Surrogate-model predictions

Compound  Case  Functional  Remark  Transition level above valence band (+2/+1) [eV]
wurtzite GaN  F on N's site next to Ta on Ga's site  surrogate HSE06  shallow levels aren't counted  2.43